Rough figures, taken from calculations and perturbed at random

approximate HSE06 predicts that Sn on In's site next to interstitial F in crystalline InGaZnO4, with Ga and Zn ordered in rows (remark: Sn_In–F_i(+2) can rearrange into a lower defect; Sn_In–F_i(+1) is lower with its parts further apart; the host may rearrange around Sn_In–F_i(+1); Sn_In–F_i can rearrange into a lower defect) has a distance of the +2/+1 level below the conduction band of 2.36 eV. approximate r2SCAN gives interstitially diffusing He in charge state 0 in rhombohedral YOF a long-range migration barrier (within the (0 0 1) plane) of 1.47 eV. approximate HSE06 predicts that Zr on In's site next to a vacancy of In in bixbyite In2O3 (remark: Zr_In–v_In(+2) can rearrange into a lower defect; the host may rearrange around Zr_In–v_In(+2); the host may rearrange around Zr_In–v_In(+1)) has an energy of the +2/+1 transition above the valence band top of 1.05 eV. approximate HSE06 predicts that a N_O substitution next to Na at a Mg site in rock-salt MgO (remark: N_O–Na_Mg(+4) may not be converged) has a ε(+4/+3) above the valence band maximum of 0.41 eV. approximate HSE06 predicts that a vacant gallium site beside a beryllium atom occupying a gallium site in wurtzite GaN (remark: Be_Ga–v_Ga can rearrange into a lower defect) has a pair binding energy at total charge -2 of 0.09 eV. approximate HSE06 gives the 1NN complex of substitutional Si on the Al site with O substituting for N in w-AlN a fixed-charge binding energy (q = +2) of -0.97 eV. approximate HSE06 gives the Nb_Sn-V_Sn complex in rutile SnO2 [P42/mnm] (remark: Nb_Sn–v_Sn(+1) can rearrange into a lower defect; the host may rearrange around Nb_Sn–v_Sn(+1); the host may rearrange around Nb_Sn–v_Sn(0); Nb_Sn–v_Sn can rearrange into a lower defect) a transition level for +1/0 relative to the VBM of 1.03 eV. approximate HSE06 gives gallium replacing an aluminum atom in alpha-Al2O3 a transition level above valence band (+1/0) of 0.09 eV. approximate HSE06 gives Cl on O's site next to Nb on Zr's site in monoclinic ZrO2 [P21/c] a fixed-charge binding energy (q = 0) of 0.91 eV. approximate r2SCAN predicts that the 0 state of interstitially diffusing W in zinc-blende ZnTe (unpaired electrons: 4) (remark: The search reached its limit of time before it had tried every likely hop, so a lower path is likelier than usual) has a hopping barrier for long-range diffusion (in all three dimensions) of 0.44 eV. approximate HSE06 predicts that tantalum substituting for hafnium in ferroelectric orthorhombic HfO2 (remark: some electrons of Ta_Hf(-3) may be the host's own; some electrons of Ta_Hf(-4) may be the host's own) has a position of the -3/-4 level above the VBM of 6.53 eV. approximate HSE06 predicts that the Ag_Zn-Cl_O complex in wurtzite ZnO has a binding energy (positive if they attract) (Ag_Zn(0) + Cl_O(+1) → Ag_Zn–Cl_O(+1)) of 0.54 eV. approximate r2SCAN predicts that silicon hopping via vacancies in Au [Fm-3m] (fcc, on Au's site, paired with a vacancy of Au) has a migration energy (in all three dimensions) of 0.16 eV. approximate HSE06 gives interstitial C in 4H-SiC a +1/0 level relative to the VBM of 1.55 eV. approximate HSE06 predicts that a single Nb atom replacing W and the N-on-S substitution on neighbouring sites in 2H-WS2 [P63/mmc] has a binding energy (positive if they attract) (N_S(-1) + Nb_W(-1) → N_S–Nb_W(-2)) of -0.58 eV. approximate HSE06 predicts that B on the Si site in sinoite (Si2N2O) has a ε(0/-1) measured down from the conduction band edge of 5.51 eV. approximate HSE06 predicts that a vacancy left by a missing Si atom in the first coordination shell of the O_i defect in β-Si3N4 [P63/m] (remark: v_Si–O_i(+2) can rearrange into a lower defect; v_Si–O_i(0) can rearrange into a lower defect; v_Si–O_i can rearrange into a lower defect) has a ε(+2/0) − E_V of 0.55 eV. approximate HSE06 gives the Si vacancy paired with an extra, interstitial H atom in zinc-blende SiGe [F-43m] (an ordered alloy) a binding energy evaluated at the conduction band's bottom of 1.78 eV. approximate HSE06 gives a vacancy on the O sublattice directly beside an extra H atom between lattice sites in α-quartz SiO2 a ε(+1/-1) − E_V of 5.19 eV. approximate HSE06 predicts that a single O vacancy and a vacant O site side by side in α-quartz GeO2 (remark: v_O–v_O(+2) may not be converged) has a binding energy (positive if they attract) (v_O(0) + v_O(+2) → v_O–v_O(+2)) of 0.29 eV. approximate r2SCAN gives B migration by the interstitial mechanism in ZnS [F-43m] (zinc-blende, charge -1) a kinetic barrier to long-range diffusion (in all three dimensions) of 1.12 eV. approximate HSE06 predicts that a V_F vacancy next to a H_i interstitial in CaF2 [Fm-3m] (remark: the atom fills the vacancy) has a charge-conserving binding energy for v_F(+1) + H_i(-1) → v_F–H_i(0) of 2.09 eV. approximate HSE06 predicts that a fluorine atom occupying an oxygen site paired with a Mg_Hf substitution in HfZrO4 [Pc] (an ordered alloy) has a complex binding energy with E_F at mid-gap of 0.64 eV. approximate HSE06 predicts that Mg on the Ga sublattice and substitutional Sn on the Ga site on neighbouring sites in β-Ga2O3 [C2/m] has a pair binding energy (Mg_Ga(-1) + Sn_Ga(+1) → Mg_Ga–Sn_Ga(0)) of 0.28 eV.